Predictions of a model fitted to DFT for materials that may not exist (not first-principles results)

ML-r²SCAN run on Fe2ScCa3 (P4/mmm, no. 123) finished: imaginary part of the interband dielectric function at 3 eV = 6.4
ML-r²SCAN run on HfGe4S10 (Pnnm, no. 58) finished: volume = 25 A^3/atom
ML-r²SCAN run on In2MgIrBa (P4/mmm, no. 123) finished: ratio of bulk to shear moduli (K/G) = 1.9
ML-r²SCAN + SOC run on Pb5S2Br6 (C2/m, no. 12) finished: CB spin splitting = 0 meV
ML-r²SCAN run on InCoCa (P-62m, no. 189) finished: stiffness coefficient c44 = 38 GPa
ML-r²SCAN shifted to the HSE06 gap run on KHSe2O6Br2 (C2/c, no. 15) finished: direct absorption onset at α = 10 μm⁻¹ = 4.6 eV
ML-r²SCAN+rVV10 run on LiGaS2 (lithium gallium sulfide) (P4_12_12, no. 92) finished: volumetric mass density = 2.9 g cm⁻³
ML-r²SCAN run on SnPd8Mg2 (C2/m, no. 12) finished: volume-normalized absorption cross section of a small nanosphere in water (700–1350 nm) = 4.9 μm²/μm³
ML-r²SCAN run on PtLiKF6 (P312, no. 149) finished: non-SOC r2SCAN band gap = 3.3 eV
ML-r²SCAN run on AlAg5Mg4 (P4/mmm, no. 123) finished: DOS(EF) = 0.25 per eV per atom
ML-r²SCAN run on Y2Au4Zn3Al (P-4m2) finished: R(633 nm) = 74 %
ML-r²SCAN shifted to the HSE06 gap run on ZnNaKO2 (C2/c, no. 15) finished: α_dir(589 nm) = 0 per μm
ML-r²SCAN shifted to the HSE06 gap run on Ag2Tb3Te3H6F11 (P2_13, no. 198) finished: Vd = 14
ML-r²SCAN run on LaTb6BW2O18 (Cc, no. 9), at 300 K finished: lattice thermal conductivity along [001] = 2.5 W/mK
ML-r²SCAN run on Ag2FrCl3 (Cmcm, no. 63) finished: non-SOC r2SCAN band gap = 2.5 eV
ML-r²SCAN run on Cd2Nb2O7 (cadmium niobate) (Cmcm, no. 63) finished: Young's modulus E = 168 GPa